1. PdGa5/Si(001): ML-r²SCAN with HSE06 band edges (remark: this method failed a lab check) electron barrier 0.63 eV
2. BaSrLa4Te8 (space group P21/c), (010) surface: ML-r²SCAN+rVV10 ionization energy 4.99 eV
3. InP/In0.125Ga0.875As0.6875Sb0.3125, coherently strained to (001)-oriented InP: ML-HSE06 + SOC (remark: this method failed a lab check) electron barrier from the first layer into the second -0.06 eV
4. ordered Y2Te0.5Se0.5S2 (space group C2/c, #15): ML-hybrid DFT (HSE06) electronic permittivity 5.97
5. RuAl/c-BN(110): ML-r²SCAN with HSE06 band edges (remark: this method failed a lab check) electron barrier 3.04 eV
6. Pb2Mn3O8 (space group C2/m, #12): ML-r²SCAN+U hole mass 1.58 m_e
7. La2O2Se(01-11) [P-3m1] deposited on Sr2PdO3(101) [Immm]: ML-r²SCAN+rVV10 (remark: this method failed a lab check) work of separation 0.82 J/m²
8. VO(AsO4) (space group P4/nmm, #129), (0 0 1)-oriented surface, from the bulk band edges: ML-DFT (r2SCAN) ionization energy 8.62 eV
9. Y2O3–TiO2–Sc2O3–La2O3 glass (35.7 mol% Y2O3, 45 mol% TiO2, 10.1 mol% Sc2O3, 9.3 mol% La2O3): ML-r²SCAN with HSE06's shift (remark: a learned potential made the glass; this method failed a lab check) predicted Tauc gap 4.58 eV
10. Ta2O5–HfO2–ZrO2–MgO glass (52.7 mol% Ta2O5, 22.9 mol% HfO2, 19.8 mol% ZrO2, 4.6 mol% MgO): ML-r²SCAN with HSE06's shift (remark: a learned potential made the glass; this method failed a lab check) predicted Tauc gap 4.74 eV
11. FeTc2Si (space group P4/mmm, #123): ML-DFT (r2SCAN) shear modulus 115 GPa
12. HgCd2Se3 (space group Cc, #9), promethium dopant on a mercury site (Pm(Hg)), in the growth that favours it most: ML-r²SCAN+rVV10 with HSE06 band edges (remark: further charges may be stable) formation energy with Fermi level in mid gap 0.92 eV
13. PbZrO3(001) [Pbam]/In6S7(101) [P21/m] heterojunction: ML-r²SCAN+rVV10 with HSE06 band edges valence offset (film less substrate) -1.83 eV
14. Y3ZrBi5 (space group P63/mcm), neutral Zr vacancy, Zr-rich: ML-r²SCAN+rVV10 formation energy 2.03 eV
15. SrCa2V2O8 (space group R-3, #148): ML-DFT (r2SCAN) predicted band gap 4.12 eV
16. PrOI(001) [P4/nmm]/NaCl(100) [Fm-3m] heterojunction: ML-r²SCAN+rVV10 with HSE06 band edges (remark: 4f levels left out) valence offset (film less substrate) 0.87 eV
17. LaGaO3/CaHf0.5Sn0.5O3, coherently strained to (001)-oriented BaTiO3: an ML model of a dielectric-dependent hybrid + SOC (remark: this method failed a lab check) electron barrier from the first layer into the second 0.67 eV
18. YB12(110) [Fm-3m] on a CaS(100) [Fm-3m] substrate: ML-r²SCAN+rVV10 with HSE06 band edges (remark: this method failed a lab check) electron barrier 0.97 eV
19. NbMoCo (space group Fddd, #70): ML-DFT (r2SCAN) plasma frequency 2.74 eV
20. Ir3Ta8Al (space group R3m): ML-DFT (r2SCAN) plasma frequency 2.62 eV
21. amorphous Sn65Al35 oxide: ML-r²SCAN+rVV10 (remark: a learned potential made the glass) density 5.70 g/cm³
22. BeZn3As2P6 (space group P4/mmm, #123): ML-DFT (r2SCAN) phonon-limited resistivity at 300 K 30.0 μΩ cm
23. Ca2Lu3Ti2Be3I3O24 (space group P312, #149): ML-DFT (r2SCAN) predicted band gap 2.96 eV
24. Ga3Ni2Cu (space group P4/mmm): ML-DFT (r2SCAN) plasma frequency 6.86 eV